Predictions of a model fitted to DFT for materials that may not exist:

crystal, symmetry, method, N(EF) [per eV per atom]
GaTi3C4, Pm-3m, ML-r²SCAN, 0.329